Estimated by a model fitted to DFT

Within surrogate HSE06, a S atom occupying a C site paired with Sc on the Si site in 3C-SiC in F-43m is found to have a binding energy (attraction positive) for S_C(+2) + Sc_Si(-1) → S_C–Sc_Si(+1) of 1.5 eV.

Selenium replacing a silicon atom next to an extra, interstitial hydrogen atom in silicon was studied in ML-predicted HSE06, where its binding energy when E_F lies at the valence band's top equals 0.33 eV.